Machine-learning estimates, not calculations

1. CuAl$_{2}$(110) (I4/mcm) grown on ZrO$_{2}$(111) (Fm$\bar{3}$m): ML-estimated r2SCAN+rVV10 (remark: this method failed a lab check: work of separation) work of separation W$_{sep}$ 1.05 J m-2
2. I4/m Hf5Te4(110) on Fm-3m LaS(100): ML-estimated r2SCAN+rVV10 work of separation W$_{sep}$ 0.87 J m-2
3. NbGe$_{2}$(10$\bar{1}$0) (P6$_{2}$22) grown on ZnSnAs$_{2}$(110) (I$\bar{4}$2d): ML-estimated r2SCAN+rVV10 (remark: this method failed a lab check: work of separation) work of separation W$_{sep}$ 1.61 J m-2
4. WSi$_{2}$(110) (I4/mmm) grown on YIr$_{2}$(111) (Fd$\bar{3}$m): ML-estimated r2SCAN+rVV10 work of separation W$_{sep}$ 3.93 J m-2
5. C2/c Cu6Sn5(100) on Cmcm CaPtO3(010): ML-estimated r2SCAN+rVV10 (remark: this method failed a lab check: work of separation) work of separation W$_{sep}$ 2.88 J m-2
6. Cu(110) (Fm$\bar{3}$m) grown on InI(010) (Cmcm): ML-estimated r2SCAN+rVV10 (remark: this method failed a lab check: work of separation) work of separation W$_{sep}$ 1.12 J m-2
7. BAsO$_{4}$(100) (I$\bar{4}$) grown on Se(10$\bar{1}$0) (P3$_{1}$21): ML-estimated r2SCAN+rVV10 work of separation W$_{sep}$ 0.22 J m-2
8. YbHg(100) (Pm$\bar{3}$m) grown on MgTe$_{2}$(100) (Pa$\bar{3}$): ML-estimated r2SCAN+rVV10 (remark: this method failed a lab check: work of separation) work of separation W$_{sep}$ 2.68 J m-2
9. P3121 Se(10-10) on P-3c1 Mg4Nb2O9(0001): ML-estimated r2SCAN+rVV10 work of separation W$_{sep}$ 0.52 J m-2
10. LaB$_{6}$(111) (Pm$\bar{3}$m) grown on SrMg(111) (Pm$\bar{3}$m): ML-estimated r2SCAN+rVV10 work of separation W$_{sep}$ 1.76 J m-2
11. Cu$_{2}$O(110) (Pn$\bar{3}$m) grown on RbBr(110) (Fm$\bar{3}$m): ML-estimated r2SCAN+rVV10 work of separation W$_{sep}$ 0.75 J m-2
12. Sn(110) (I4$_{1}$/amd) grown on Cr(100) (Im$\bar{3}$m): ML-estimated r2SCAN+rVV10 work of separation W$_{sep}$ 2.38 J m-2